Surrogate-model predictions

crystal & functional & separation work [J m⁻²] \\
\hline
scheelite-type CaWO4(001) grown on tetragonal CaO2(001) & ML-predicted r2SCAN+rVV10 & 0.5 \\
TaN(10-11) (P-62m) grown on hexagonal Ti2GaC(0001) & ML-predicted r2SCAN+rVV10 & 4.2 \\
rhombohedral AgInO2(01-12) grown on cubic GeTe(100) & ML-predicted r2SCAN+rVV10 & 0.8 \\
cubic Ta3Al2C(100) grown on tetragonal Nb5Se4(110) & ML-predicted r2SCAN+rVV10 & 2.2 \\
α-NaFeO2-type KBiS2(10-14) grown on rhombohedral AlF3(10-14) & ML-predicted r2SCAN+rVV10 & 0.5 \\
D0a Cu3Al(100) grown on cubic PrB6(111) & ML-predicted r2SCAN+rVV10 & 2 \\
cubic GaP(110) grown on cubic Cu3TaSe4(110) & ML-predicted r2SCAN+rVV10 & 0.8 \\
F-43m SiGe(110) on R-3m NaYS2(10-14) & ML-predicted r2SCAN+rVV10 & 0.6 \\